Learned estimates of DFT results for real and hypothetical materials (not first-principles results)

compound  space group  system  theory  remark  result
amorphous P62C38 at 2.199 g/cm³  -  -  ML-r²SCAN+rVV10  a learned potential made the glass  tensile modulus 121 GPa
Au2Co2HfMg  P-3m1, #164  -  ML-r2SCAN meta-GGA  -  rigidity modulus 52 GPa
In0.25Ga0.75As/Al0.3125Ga0.6875As on InP(001)  -  -  ML-HSE06 with spin–orbit coupling  this method failed a lab check  conduction band step from In0.25Ga0.75As to Al0.3125Ga0.6875As 0.43 eV
SrLa3SbSe4  C2/c  -  ML-r2SCAN meta-GGA  -  formation energy -2.14 eV atom⁻¹
AsGaO4  I-4, #82  -  ML-r2SCAN meta-GGA  -  lattice contribution to the thermal conductivity at room temperature (directional average, single isotope per element, r2SCAN + BTE) 6.3 W m-1 K-1
Al2AsP  I-42d, #122  one aluminum and one arsenic atom with their lattice sites swapped, charge: 0  ML-r²SCAN+rVV10  -  energy cost of swapping two nearby atoms 3.98 eV
Hf2IrV3 (02-21) surface  R-3m, #166  -  ML-r2SCAN meta-GGA  -  electron work function 3.89 eV
Ag2CdGeS4  Cm  (111) surface, from the bulk band edges  ML-r2SCAN meta-GGA  -  E_vac − E_VBM 5.65 eV
H3Mo3S7Zr18  P4/mmm, #123  -  ML-r2SCAN meta-GGA  -  plasma energy ħω_p 2.74 eV
LuRe2  Fd-3m, #227  -  ML-r2SCAN meta-GGA  -  rigidity modulus 59 GPa
AgMg5Ni4  Fmmm, #69  -  ML-r2SCAN meta-GGA  -  plasma energy ħω_p 5.32 eV
InS  R-3, #148  -  ML-r2SCAN meta-GGA  without LO-TO splitting  highest optical phonon frequency at Γ 308 cm⁻¹
Cr5O30Pa5Ra6Sr4  Fm-3m, #225  -  ML-HSE06 hybrid DFT  -  formation energy -3.08 eV atom⁻¹
LaScO3/NaSbO3 on NaTa0.25Sb0.75O3(001)  -  -  an ML model of a dielectric-dependent hybrid with spin–orbit coupling  this method failed a lab check  conduction band step from LaScO3 to NaSbO3 -3.44 eV
InxAl1−xP (x = 0.3125)/In0.5Al0.5As0.125P0.875 on GaP0.9375Sb0.0625(001)  -  -  ML-HSE06 with spin–orbit coupling  this method failed a lab check  valence band step from In0.5Al0.5As0.125P0.875 to In0.3125Al0.6875P -0.24 eV
tetragonal MgF2(100)/cubic GaSb(111)A interface  -  -  ML-r²SCAN+rVV10 with HSE06 band edges  -  valence band step from GaSb to MgF2 -7.16 eV